# A fitted model's guesses for real and hypothetical materials (not simulated directly)

At the ML-DFT (r2SCAN) level, ErMn2W2Au8 (Cmmm) shows a ratio of bulk to shear moduli (K/G) of 3.57.
At the ML-DFT (r2SCAN) level, La2Rh3AgAs4 (#115) shows a ratio of bulk to shear moduli (K/G) of 2.86.
According to ML-DFT (r2SCAN), Rb2TaSbO6 (#225) has a ratio of bulk to shear moduli (K/G) of 1.41.
At the ML-DFT (r2SCAN) level, Cr2Ru (#139) shows a ratio of bulk to shear moduli (K/G) of 1.43.
At the ML-DFT (r2SCAN) level, YSc4Zn7BIr2 (#139) shows a ratio of bulk to shear moduli (K/G) of 1.94.
At the ML-DFT (r2SCAN) level, CaLa2Sc9 (#141) shows a ratio of bulk to shear moduli (K/G) of 1.73.
At the ML-DFT (r2SCAN) level, Y5ZrN5 (#10) shows a ratio of bulk to shear moduli (K/G) of 1.41.
According to ML-DFT (r2SCAN), Ru2AcSb (#225) has a ratio of bulk to shear moduli (K/G) of 3.06.